Machine-learning estimates, not calculations

With ML-predicted r2SCAN+rVV10, we obtain for HfW2(111)/Si2CN4(100) (remark: this method failed a lab check: work of separation) a work of separation of 2.76 J/m².

With ML-predicted r2SCAN+rVV10, we obtain for Ta2Se(001)/SiO2(110) [I-42d] (remark: this method failed a lab check: work of separation) a work of separation of 0.64 J/m².

Calculations on Ga(010) on BaF2(111) (fluorite structure) with ML-predicted r2SCAN+rVV10 (remark: this method failed a lab check: a work of adhesion's change between two substrates) yield a work of separation of 0.42 J/m².

With ML-predicted r2SCAN+rVV10, we obtain for SrPd5(0001)/Mg(0001) a work of separation of 3.83 J/m².

With ML-predicted r2SCAN+rVV10, we obtain for Pb(001) deposited on CuAl2-type Mo2B(101) (remark: this method has passed no lab check, and failed one on pairs that react) a work of separation of 2.19 J/m².

Calculations on NbIr3(110)/GaAs(110) with ML-predicted r2SCAN+rVV10 (remark: this method failed a lab check: work of separation) yield a work of separation of 3.37 J/m².

With ML-predicted r2SCAN+rVV10, we obtain for Fm-3m Ca(110) on Pnnm RuSb2(010) (remark: this method failed a lab check: work of separation) a work of separation of 2.14 J/m².

With ML-predicted r2SCAN+rVV10, we obtain for YNi2(110)/ScSb(100) a work of separation of 2.32 J/m².

With ML-predicted r2SCAN+rVV10, we obtain for P-3m1 SiTe2(10-10) on P21/m TaSe3(10-1) a work of separation of 0.21 J/m².

Calculations on P63/mmc TiSe(10-10) on P4/nmm LaOF(100) with ML-predicted r2SCAN+rVV10 (remark: this method failed a lab check: work of separation) yield a work of separation of 0.36 J/m².

Calculations on Mg(0001)/Cu2CdSiSe4(010) with ML-predicted r2SCAN+rVV10 (remark: this method failed a lab check: work of separation) yield a work of separation of 0.59 J/m².

Calculations on In(101) deposited on rutile-type SnO2(110) with ML-predicted r2SCAN+rVV10 (remark: this method failed a lab check: a work of adhesion's change between two substrates) yield a work of separation of 1.29 J/m².